Estimated by a model fitted to DFT

antiperovskite Ti3AlN(110) on top of tetragonal V8N(110) by estimated r2SCAN+rVV10 -> work of separation 4.99 J/m²
β-Mo2N(100) on top of cubic LaZn(110) by estimated r2SCAN+rVV10 -> work of separation 2.57 J/m²
CsCl-type LiTl(110) on top of monoclinic V2O5(001) by estimated r2SCAN+rVV10 (remark: this method failed a lab check: work of separation) -> work of separation 1.96 J/m²
interface between Sr(111) and WSi2(110) by estimated r2SCAN+rVV10 (remark: this method has passed no lab check, and failed one on pairs that react) -> work of separation 1.82 J/m²